Compound; Space group; System; Method; Remark; Result
Cd₁₆Ti₁₅WO₄₈; I4mm; -; ML-DFT (r2SCAN); -; formation energy per atom -2.45 eV atom⁻¹
Cs₄Mg₃F₁₀; Cmce; (001) facet, from the bulk band edges; ML-hybrid DFT (HSE06); -; valence band maximum below the vacuum level 8.34 eV
YCo₃Ga₂; P6/mmm; (112̄4) facet; ML-DFT (r2SCAN); -; surface energy 1.69 J/m2
monolayer ZrS₃ contacted by Ga(010); -; -; ML-r2SCAN+rVV10 with HSE06 band edges; this method failed a lab check; n-SBH 0.12 eV
FeZn₂Ga; P4/mmm; (100) facet; ML-DFT (r2SCAN); -; vacuum work function 4.25 eV
Zr₂O₃S; P4/nmm; -; ML-r2SCAN+rVV10; -; estimated bandgap energy 1.95 eV
In₂IrO₆; P321; -; ML-r2SCANh; -; static εr 19.0
AuSc₃O₆; Pbca; Va_{Sc} migration, ion charge: 2, path: the easiest; ML-r2SCAN on a learned potential's paths; -; diffusion energy barrier 2.01 eV
Sr₂HCl₂F; P4/nmm; -; ML-DFT (r2SCAN); -; estimated bandgap energy 4.83 eV
RuCr5Zn6; P2/m; -; ML-DFT (r2SCAN); -; rigidity modulus 61 GPa
Ba3LaF9; P3m1; neutral La vacancy, La-rich; ML-DFT (r2SCAN); -; formation energy 15.45 eV
InP₀.₃₇₅As₀.₆₂₅/In₀.₃₇₅Al₀.₆₂₅As₀.₈₁₂₅Sb₀.₁₈₇₅ interface on a (001) AlAs₀.₂₅Sb₀.₇₅ substrate; -; -; ML-HSE06+SOC; this method failed a lab check; conduction band offset Ec(In₀.₃₇₅Al₀.₆₂₅As₀.₈₁₂₅Sb₀.₁₈₇₅) − Ec(InAs₀.₆₂₅P₀.₃₇₅) 0.63 eV
crystalline HfYC₂/amorphous Al₂O₃ stack, with 4.5 O/nm² at the interface; -; -; ML-DFT (r2SCAN); "a learned potential made the glass; this method failed a lab check"; WF_eff 3.50 eV
SnF₄; P2₁/c; -; ML-hybrid DFT (HSE06); -; high-frequency relative permittivity 2.31
NdTa₂O₆F; Imma; -; ML-r2SCAN+rVV10; -; effective mass (holes) 2.24 mₑ
a-Si₀.₈₂Ta₀.₁₈O₁.₄₆₉N₀.₄₁₄; -; -; an ML model of a learned potential; -; mass density 3.42 g/cm³
La₈Sc₈Si₇Sb; P4mm; -; ML-DFT (r2SCAN); -; rigidity modulus 37.3 GPa
LuZrO₃F; Pc; -; ML-hybrid DFT (HSE06); -; estimated bandgap energy 5.99 eV
CaSi₁₀N₁₄; P3m1; -; ML-DFT (r2SCAN); -; effective mass (holes) 2.43 mₑ
a-Si₁₆Ge₉Se₆₆S₉; -; -; ML-r2SCAN+D3; a learned potential made the glass; ΔEf -0.25 eV atom⁻¹
Ir(111)/La₂SiO₅(100) (X1 oxyorthosilicate structure) stack; -; -; ML-r2SCAN+rVV10 with HSE06 band edges; -; n-SBH 3.47 eV
Cd(0001) on YAlO3(001) (orthorhombic perovskite structure); -; -; ML-r2SCAN+rVV10 with HSE06 band edges; -; n-SBH 3.31 eV
film of NbNi₃ on GaP(001); -; -; ML-r2SCAN with HSE06 band edges; this method failed a lab check; n-SBH 1.21 eV
Gd₂RhPdAs₂O₂; P4̄m2; -; ML-DFT (r2SCAN); -; rigidity modulus 35.8 GPa